Estimates for ideal, clean interfaces

1. P6/mmm NbAu2(10-10) on P63/mmc Na3Sb(10-10): ML-estimated r²SCAN+rVV10 (remark: this method failed a lab check: work of separation) ideal work of separation 1.61 J/m2
2. La(001) on CoSi2(110) (fluorite structure): ML-estimated r²SCAN+rVV10 (remark: this method has passed no lab check, and failed one on pairs that react) ideal work of separation 3.06 J/m2
3. platinum silicide (011) [Pnma]/silver sulfate (001) [Fddd] junction: ML-estimated r²SCAN+rVV10 (remark: this method failed a lab check: work of separation) ideal work of separation 1.67 J/m2
4. Zr3AlN(001) [Cmcm]/strontium metaantimonate (10-11) [P-31m] junction: ML-estimated r²SCAN+rVV10 (remark: this method failed a lab check: work of separation) ideal work of separation 3.34 J/m2
5. triiron aluminide (100) [Fm-3m]/copper(111) [Fm-3m] junction: ML-estimated r²SCAN+rVV10 ideal work of separation 3.14 J/m2
6. HfMo2(110) [Fd-3m]/tin niobate (100) [C2/c] junction: ML-estimated r²SCAN+rVV10 (remark: this method failed a lab check: work of separation) ideal work of separation 1.97 J/m2
7. indium monosulfide (010) [Pnnm]/silver copper sulfide (001) [Cmcm] junction: ML-estimated r²SCAN+rVV10 ideal work of separation 0.96 J/m2
8. magnesium(0001)/vanadium monoboride (101): ML-estimated r²SCAN+rVV10 (remark: this method has passed no lab check, and failed one on pairs that react) ideal work of separation 2.43 J/m2
9. ruthenium aluminide (110) [Pm-3m]/indium monoselenide (0001) [R3m] junction: ML-estimated r²SCAN+rVV10 (remark: this method failed a lab check: work of separation) ideal work of separation 0.98 J/m2
10. KSmS2(10-11) [R-3m]/magnesium oxide (100) [Fm-3m] junction: ML-estimated r²SCAN+rVV10 ideal work of separation 0.27 J/m2
11. Cmc21 MoP2(010) on Imm2 SrSi6N8(010): ML-estimated r²SCAN+rVV10 (remark: this method failed a lab check: work of separation) ideal work of separation 1.2 J/m2
12. molybdenum dioxide (101) [P42/mnm]/TbZn(111) [Pm-3m] junction: ML-estimated r²SCAN+rVV10 ideal work of separation 3.72 J/m2
13. nickel(001)/dimolybdenum nitride (101): ML-estimated r²SCAN+rVV10 (remark: this method has passed no lab check, and failed one on pairs that react) ideal work of separation 4.05 J/m2
14. rubidium telluride (110) [Fm-3m]/ScAlN2(010) [Pmc21] [wurtzite (10-10)] junction: ML-estimated r²SCAN+rVV10 ideal work of separation 0.82 J/m2
15. platinum(100) [Fm-3m]/trimolybdenum silicide (110) [Pm-3n] junction: ML-estimated r²SCAN+rVV10 ideal work of separation 5.5 J/m2
16. indium(101) [I4/mmm]/SrCuAs(0001) [P63/mmc] junction: ML-estimated r²SCAN+rVV10 (remark: this method failed a lab check: work of separation) ideal work of separation 1.16 J/m2